Task: estimate the ML-DFT (r2SCAN) result for Ag7Au (No. 225).
Answer: ε2 at 633 nm 1.2

Task: estimate the ML-DFT (r2SCAN) result for AuCoY2Zn4 (No. 38).
Answer: ε2 at 633 nm 21.6

Task: estimate the ML-DFT (r2SCAN) result for La2Mg3Pt4Sb (No. 115).
Answer: ε2 at 633 nm 15.0

Q: What does ML-DFT (r2SCAN) give for Ba2Fe6MnB (R-3m)?
A: The ε2 at 633 nm is 17.6.

Q: What does ML-r2SCAN+rVV10 give for Cu4Rh3RuTe16 (No. 10)?
A: The ε2 at 633 nm is 23.6.

Task: estimate the ML-r2SCAN+rVV10 result for CuS4SnTe2 (No. 121).
Answer: ε2 at 633 nm 7.7

Q: What does ML-DFT (r2SCAN) give for AgHg5P4SrZn7 (No. 187)?
A: The ε2 at 633 nm is 20.5.

Q: What does ML-DFT (r2SCAN) give for PdSi2Y5 (No. 140)?
A: The ε2 at 633 nm is 13.3.

Task: estimate the ML-DFT (r2SCAN) result for CuMn5W2 (No. 55).
Answer: ε2 at 633 nm 29.4

Q: What does ML-DFT (r2SCAN) give for Be5RuSn2 (No. 139)?
A: The ε2 at 633 nm is 21.3.

Task: estimate the ML-DFT (r2SCAN) result for CrPd12Ga3 (P4/mmm).
Answer: ε2 at 633 nm 24.6

Task: estimate the ML-DFT (r2SCAN) result for CaIr2Si2 (No. 62).
Answer: ε2 at 633 nm 16.4